{"formula": "NiSi₂(110) [Fm3̄m] on a LiO(101̄0) [P6₃/mmc] substrate", "xc": "ML-r²SCAN+rVV10 with HSE06 band edges", "remark": "this method failed a lab check", "electron barrier [eV]": 3.3}
{"formula": "amorphous magnesium scandium oxide (Mg₀.₆₂Sc₀.₃₈O₁.₁₉)", "xc": "ML-DFT-r2SCAN", "remark": "a learned potential made the glass", "static dielectric constant": 14}
{"formula": "BaW₄N₅", "sg": "P4/mmm, no. 123", "xc": "ML-r²SCAN+rVV10", "estimated band gap [eV]": 0.0}
{"formula": "parahopeite (Zn₃(PO₄)₂·4H₂O)", "xc": "ML-r²SCANh", "electronic permittivity": 2.5}
{"formula": "Be₃Ti₄N₆", "sg": "P6̄m2, no. 187", "xc": "ML-DFT-r2SCAN", "resistivity at 300 K [μΩ cm]": 39}
{"formula": "LaGaO₃/PbSnO₃, coherently strained to (001)-oriented BaSnO₃", "xc": "an ML model of a dielectric-dependent hybrid with spin–orbit coupling", "remark": "this method failed a lab check", "electron barrier from the first layer into the second [eV]": -1.5}
{"formula": "amorphous La71Si29 oxynitride with 6% N", "xc": "ML-DFT-HSE06", "remark": "a learned potential made the glass", "estimated gap with tail states [eV]": 4.7}
{"formula": "Al3Zn2Cu2Sn4Ge", "sg": "I4/mmm", "xc": "ML-DFT-PBEsol", "bulk modulus [GPa]": 74}